# Properties predicted by machine learning for materials that may not exist (not calculations)

amorphous Ir48Ti27Mn25 (at.%) | ML-r2SCAN (remark: a learned potential made the glass) | gravimetric density 12.6 g/cm3
LaNb2Ge4Se8 (0001) surface [P-31m] | ML-r2SCAN | E_vac − E_F 5.4 eV
Fm-3m LiH(100) on Pm-3m SrZrO3(100) | ML-r2SCAN+rVV10 with HSE06 band edges | VBO (film relative to the substrate) 1.3 eV
Sc3Al2Ga5N10 [R3], (01-12) surface | ML-r2SCAN | surface energy γ 1.7 J m⁻²
SrPt3O4 [Cmmm] | ML-r2SCAN+U | predicted bandgap energy 0.1 eV
ordered SnTe0.25S0.75 [P-1], sulfur interstitial | ML-r2SCAN+rVV10 with HSE06 band edges (remark: further charges may be stable) | (+/0) charge transition level above the VBM 0.1 eV
Be3Ac2O3N2 (10-14) surface [R3m] | ML-r2SCAN | surface energy γ 1.1 J m⁻²
RbBi5S8 (001) surface [C2/m] | ML-RPBE | energy of nitrogen adsorption with the revised Perdew–Burke–Ernzerhof (RPBE) functional 2.1 eV
Ir (100)/ML BiOCl junction | ML-r2SCAN+rVV10 with HSE06 band edges (remark: this method failed a lab check) | barrier height Φ_Bn 0.0 eV
2L-GeP2S6 | ML-r2SCAN+rVV10 (remark: this method failed a lab check) | work of separation 0.26 J m⁻²
ScThAs (102) surface [P4/nmm] | ML-r2SCAN | surface energy γ 1.2 J m⁻²
Sc2MgZn16 (01-18) surface [R3m] | ML-r2SCAN | surface energy γ 1.2 J m⁻²
Zn (0001)–rock salt-structured HfN (001) interface | ML-r2SCAN+rVV10 (remark: this method failed a lab check) | work of separation 1.8 J m⁻²
orthorhombic FeAl6 (111)/orthorhombic Si2CN4 (100) interface | ML-r2SCAN+rVV10 with HSE06 band edges (remark: this method failed a lab check) | barrier height Φ_Bn 3.0 eV
MgGa2O2 [Aem2] | ML-HSE06 | predicted bandgap energy 0.0 eV
CoSb(AlO3)2 [P1] | ML-r2SCAN+U | electron effective mass m* 1.9 m₀